Properties predicted by machine learning for real and hypothetical materials

Calculations on CrPdO5 (Pnma) with ML-r2SCAN+U yield a shear modulus of 26.8 GPa.

Calculations on CaAg2HfO4 (P21) with ML-DFT (r2SCAN) yield a formation energy per atom of -2.30 eV atom⁻¹.